Properties predicted by machine learning (not first-principles results):

According to ML-DFT (r2SCAN), AuIn2Pd2Pt2 (#12) has an E_form of -0.42 eV atom⁻¹. According to ML-r2SCAN+rVV10, C13H10Cl2O3 (P-1) has an E_form of -0.22 eV atom⁻¹. At the ML-DFT (r2SCAN) level, CoNbNi2 (#139) shows an E_form of -0.15 eV atom⁻¹. At the ML-DFT (r2SCAN) level, ordered MgSe0.875S0.125 (#216) shows an E_form of -1.49 eV atom⁻¹. At the ML-DFT (r2SCAN) level, Sn2Sr2Zn (#12) shows an E_form of -0.64 eV atom⁻¹. At the ML-DFT (r2SCAN) level, CuGaNi14 (#38) shows an E_form of -0.02 eV atom⁻¹. According to ML-DFT (r2SCAN), TiMoAuAl (Pmmm) has an E_form of -0.38 eV atom⁻¹. At the ML-DFT (r2SCAN) level, Fe3SbSi2 (Pnma) shows an E_form of -0.01 eV atom⁻¹. At the ML-DFT (r2SCAN) level, CaLa2Mg9 (P-62c) shows an E_form of -0.07 eV atom⁻¹. According to ML-r2SCAN+rVV10, In3LiSb2Te2 (#35) has an E_form of -0.44 eV atom⁻¹. According to ML-r2SCAN+rVV10, Ir3Li3P4W (#215) has an E_form of -0.59 eV atom⁻¹. At the ML-DFT (r2SCAN) level, Al2Ba3N4 (#15) shows an E_form of -1.06 eV atom⁻¹.